Surrogate-model predictions for possibly hypothetical materials (not calculations).

[ML-r²SCAN+rVV10] cubic GaAs(110)/triclinic In₄Sn₃O₁₂(011̄) stack (remark: this method failed a lab check): work of separation = 1.14 J/m²
[ML-r²SCAN+rVV10] rhombohedral LiCoO₂(0001)/triclinic In₄Sn₃O₁₂(001) stack (remark: this method failed a lab check): work of separation = 1.53 J/m²
[ML-r²SCAN+rVV10] cubic BaTe(100)/tetragonal HfO₂(001) stack (remark: this method failed a lab check): work of separation = 0.63 J/m²
[ML-r²SCAN+rVV10] cubic LaTe(100)/rhombohedral Y₂C(0001) stack (remark: this method failed a lab check): work of separation = 1.40 J/m²
[ML-r²SCAN+rVV10] hexagonal Re(0001)/orthorhombic YAlO₃(100) stack, coincidence cell 2 (remark: this method failed a lab check): work of separation = 1.64 J/m²
[ML-r²SCAN+rVV10] P63/mmc RhTe(10-11) on Pna21 BiInO3(100) (remark: this method failed a lab check): work of separation = 0.86 J/m²
[ML-r²SCAN+rVV10] hexagonal PtSn(101̄0)/tetragonal NbAs(001) stack (remark: this method failed a lab check): work of separation = 3.07 J/m²
[ML-r²SCAN+rVV10] trigonal Li₂CeN₂(0001)/tetragonal CaZnF₄(112) stack (remark: this method failed a lab check): work of separation = 1.01 J/m²
[ML-r²SCAN+rVV10] Fd-3m PrMg2(100) on Fm-3m TaN(100) (remark: this method failed a lab check): work of separation = 1.97 J/m²
[ML-r²SCAN+rVV10] rhombohedral MoB₂(101̄4)/cubic MgS(100) stack (remark: this method failed a lab check): work of separation = 0.91 J/m²
[ML-r²SCAN+rVV10] tetragonal MnIr(110)/cubic BaSnO₃(100) stack (remark: this method failed a lab check): work of separation = 2.45 J/m²
[ML-r²SCAN+rVV10] P2/c InNbO4(11-1) on P-4m2 AlInP2(100) [zincblende (110)], fit 2 (remark: this method failed a lab check): work of separation = 1.23 J/m²
[ML-r²SCAN+rVV10] Pnma NiGe(001) on P63/mmc Ru(10-10), fit 2 (remark: this method failed a lab check): work of separation = 3.89 J/m²
[ML-r²SCAN+rVV10] tetragonal In(001)/cubic AgI(110) stack (remark: this method failed a lab check): work of separation = 0.41 J/m²
[ML-r²SCAN+rVV10] cubic BN(110)/hexagonal ThNi₂(0001) stack (remark: this method failed a lab check): work of separation = 2.26 J/m²
[ML-r²SCAN+rVV10] cubic BAs(110)/cubic YPtSb(100) stack (remark: this method failed a lab check): work of separation = 1.36 J/m²
[ML-r²SCAN+rVV10] cubic ZrN(100)/tetragonal Ta₂B(101) stack (remark: this method failed a lab check): work of separation = 3.20 J/m²
[ML-r²SCAN+rVV10] Cmcm TiSi2(001) on Fm-3m LuN(100) (remark: this method failed a lab check): work of separation = 1.49 J/m²
[ML-r²SCAN+rVV10] tetragonal InGaP₂(100) [zincblende (110)]/hexagonal WN(0001) stack, coincidence cell 2 (remark: this method failed a lab check): work of separation = 3.56 J/m²
[ML-r²SCAN+rVV10] I41/amd YSi2(001) on Pm-3m KMnF3(100) (remark: this method failed a lab check): work of separation = 0.80 J/m²
[ML-r²SCAN+rVV10] tetragonal Sr₄As₂O(001)/cubic LaPb₃(100) stack (remark: this method failed a lab check): work of separation = 1.02 J/m²
[ML-r²SCAN+rVV10] P4/nmm PrSF(001) on Fm-3m Cu(111), fit 2 (remark: this method failed a lab check): work of separation = 1.41 J/m²
[ML-r²SCAN+rVV10] R-3m CdCl2(0001) on Fm-3m HfN(100) (remark: this method failed a lab check): work of separation = 0.99 J/m²
[ML-r²SCAN+rVV10] cubic Pt(111)/hexagonal YGa₂(0001) stack, coincidence cell 3 (remark: this method failed a lab check): work of separation = 4.67 J/m²
[ML-r²SCAN+rVV10] tetragonal TiH₂(112)/orthorhombic La₃TaO₇(001) stack (remark: this method failed a lab check): work of separation = 1.65 J/m²
[ML-r²SCAN+rVV10] cubic BeS(110)/cubic SrTiO₃(100) stack (remark: this method failed a lab check): work of separation = 0.76 J/m²
[ML-r²SCAN+rVV10] Fd-3m LuRh2(110) on I-4 Cu2ZnGeTe4(001) (remark: this method failed a lab check): work of separation = 2.52 J/m²
[ML-r²SCAN+rVV10] tetragonal BaO₂(110)/cubic AlP(110) stack (remark: this method failed a lab check): work of separation = 0.85 J/m²
[ML-r²SCAN+rVV10] Fm-3m LiI(100) on C2/m BaBiO3(010), fit 3 (remark: this method failed a lab check): work of separation = 0.74 J/m²
[ML-r²SCAN+rVV10] cubic YIr₂(111)/cubic KMgF₃(100) stack (remark: this method failed a lab check): work of separation = 1.30 J/m²
[ML-r²SCAN+rVV10] tetragonal Zr₃GeO₈(001)/monoclinic YTaO₄(010) stack (remark: this method failed a lab check): work of separation = 2.35 J/m²
[ML-r²SCAN+rVV10] hexagonal NbN(101̄2)/monoclinic BiScO₃(010) stack (remark: this method failed a lab check): work of separation = 3.44 J/m²